Estimates, from a fitted model

# ML-estimated Debye θ [K]; ML-estimated volume per atom V₀ [Å^3]; ML-estimated formation enthalpy [eV/atom]; ML-estimated bulk modulus [GPa]
TiHf₀.₄Zr₀.₆InC is 431, 16.3, -0.76, 135
Ag12Sb4S13 is 127, 22, -0.21, 27.3
Tb₃FeO₆ is 427, 13.5, -3.34, 155
CaMg(GeO₃)₂ is 519, 11.7, -2.60, 107
Cd3As0.4P1.6 is 217, 23, -0.21, 63
C2CuTm is 420, 12.5, -0.26, 139
CuTe₀.₂₁Rh₂Se₃.₇₉ is 194, 19.3, -0.44, 95
Ba₅InAg₂Sb₂As₃ is 203, 32, -0.98, 40.6
Ba₅In₄As₅ is 186, 32, -0.88, 37.8
CeMgGe is 280, 24, -0.69, 59
SrB₃Pt is 436, 12.9, -0.54, 144
Mo₃As₇ is 411, 17.1, -0.27, 153
Al₂In₄Ag₄HgTe₁₂ is 163, 31, -0.36, 34.3
RbSb2Se2 (I4/mmm) is 154, 33, -0.58, 19.8
Nb₀.₈Ta₀.₂NiGa is 337, 14.6, -0.40, 179
As₄Mn₃Ag₂O₁₄ is 352, 12.9, -1.51, 83